ML estimates:

## RaBiInS₄ [No. 12]
ML-r2SCAN+rVV10 results
E_form: -1.12 eV/atom